## CaAlTaO5 (space group C2/c), Br on O's site
ML-r2SCAN with HSE06 band edges results
remark: further charges may be stable
transition level ε(+1/0) measured from the VBM: 4.81 eV

## La2Pd2S5 (space group P42/m), Cl_S
ML-HSE06 results
remark: further charges may be stable
transition level ε(+1/0) measured from the VBM: 1.52 eV

## BaNa2Sc6TeO14 (space group R-3), C on O's site
ML-HSE06 results
remark: further charges may be stable
transition level ε(+1/0) measured from the VBM: 3.33 eV

## Hf3Ni4Bi4 (space group I-42m), Te_Bi
ML-HSE06 results
remark: further charges may be stable
transition level ε(+1/0) measured from the VBM: 0.51 eV

## tetragonal erbium(III) phosphate, Cl_O
ML-DD-RSH-CAM results
remark: further charges may be stable; 4f levels left out
transition level ε(+1/0) measured from the VBM: 6.32 eV

## Be2Ge2AsP3 (space group C2), Te_As
ML-r2SCAN with HSE06 band edges results
remark: further charges may be stable
transition level ε(+1/0) measured from the VBM: 1.41 eV

## strontium hafnium sulfide (SrHfS3) (space group Pnma), Nb_Hf
ML-HSE06 results
remark: further charges may be stable
transition level ε(+1/0) measured from the VBM: 1.39 eV

## indium titanate (In2TiO5) (space group Pnma), H_i
ML-r2SCAN with HSE06 band edges results
remark: further charges may be stable
transition level ε(+1/0) measured from the VBM: 3.68 eV